Estimates, from a fitted model

# ML-estimated elastic constant C11 [GPa]; ML-estimated incompressibility [gigapascals]
Ba0.95Pb0.05IF: 58, 33.4
BaCd2Te3: 56, 30.8
Li2SnI2Br2: 32, 15.3
N0.1W0.9: 508, 336
Cs3Ga2Ni4Cl17: 36, 17.4
GaCo2.75Pt0.25: 240, 185
LiAsRu: 170, 81
FePt2B2C: 330, 250